At the ML-DFT-r2SCAN level, ZnCSiO5 (C2/c) shows a longitudinal wave velocity of 7.16 km s⁻¹. According to ML-DFT-r2SCAN, Mg3Ni2PtZn3 (P-62m) has a longitudinal wave velocity of 4.64 km s⁻¹.